Surrogate-model predictions

{"formula": "Pm-3m Ni3Si(111) on Pnma PdGe(101)", "xc": "ML-r2SCAN+rVV10", "work per unit area to separate the interface into two free surfaces [J/m^2]": 3.06}
{"formula": "tetragonal BaNb4O6(100)/rhombohedral CuGaO2(01-12)", "xc": "ML-r2SCAN+rVV10", "remark": "this method failed a lab check: work of separation", "work per unit area to separate the interface into two free surfaces [J/m^2]": 2.05}
{"formula": "TiAl(101) on ZnF2(100) (rutile structure)", "xc": "ML-r2SCAN+rVV10", "remark": "this method has passed no lab check, and failed one on pairs that react", "reversible work per unit area to separate the interface into two free surfaces [J/m^2]": 2.08}
{"formula": "Ti(0001) on MoSi2(101) (molybdenum disilicide structure)", "xc": "ML-r2SCAN+rVV10", "remark": "this method has passed no lab check, and failed one on pairs that react", "reversible work per unit area to separate the interface into two free surfaces [J/m^2]": 4.53}
{"formula": "ilmenite-type CaSnO3(0001)/hexagonal BeO(0001)A", "xc": "ML-r2SCAN+rVV10", "work per unit area to separate the interface into two free surfaces [J/m^2]": 2.7}
{"formula": "Pnma PtGe(001) on Pnma IrSi(011)", "xc": "ML-r2SCAN+rVV10", "work per unit area to separate the interface into two free surfaces [J/m^2]": 2.51}
{"formula": "tetragonal LuPO4(110)/zircon-type ZrSiO4(110)", "xc": "ML-r2SCAN+rVV10", "work per unit area to separate the interface into two free surfaces [J/m^2]": 1.36}
{"formula": "CsCl-type PrCd(100)/tetragonal YSi2(001)", "xc": "ML-r2SCAN+rVV10", "work per unit area to separate the interface into two free surfaces [J/m^2]": 2.65}
{"formula": "orthorhombic Gd3NbO7(100)/orthorhombic Ca2Si(011)", "xc": "ML-r2SCAN+rVV10", "work per unit area to separate the interface into two free surfaces [J/m^2]": 1.95}
{"formula": "α-BaCu2S2(001)/orthorhombic KO(111)", "xc": "ML-r2SCAN+rVV10", "work per unit area to separate the interface into two free surfaces [J/m^2]": 0.66}
{"formula": "cubic Li2S(110)/tetragonal PrOCl(001)", "xc": "ML-r2SCAN+rVV10", "work per unit area to separate the interface into two free surfaces [J/m^2]": 0.28}
{"formula": "Pnma IrGe(011) on Fm-3m NaBr(100)", "xc": "ML-r2SCAN+rVV10", "remark": "this method failed a lab check: work of separation", "work per unit area to separate the interface into two free surfaces [J/m^2]": 0.39}
{"formula": "I4/mcm Zr2Ni(101) on Cmcm MgTi2O5(110)", "xc": "ML-r2SCAN+rVV10", "remark": "this method failed a lab check: work of separation", "work per unit area to separate the interface into two free surfaces [J/m^2]": 1.93}
{"formula": "rhombohedral MgPSe3(0001)/cubic BP(111)B", "xc": "ML-r2SCAN+rVV10", "work per unit area to separate the interface into two free surfaces [J/m^2]": 0.32}
{"formula": "hexagonal Be(10-10)/rutile IrO2(101)", "xc": "ML-r2SCAN+rVV10", "work per unit area to separate the interface into two free surfaces [J/m^2]": 4.31}
{"formula": "P63/mmc VP(10-10) on Pm-3m SrHg(110)", "xc": "ML-r2SCAN+rVV10", "work per unit area to separate the interface into two free surfaces [J/m^2]": 1.58}